Estimated by a model fitted to DFT

According to surrogate HSE06, In on Hf's site next to Sr on Hf's site in ferroelectric orthorhombic HfO2 (remark: shallow levels aren't counted) has a thermodynamic charge transition level (0/-1) from the valence band of 0.85 eV.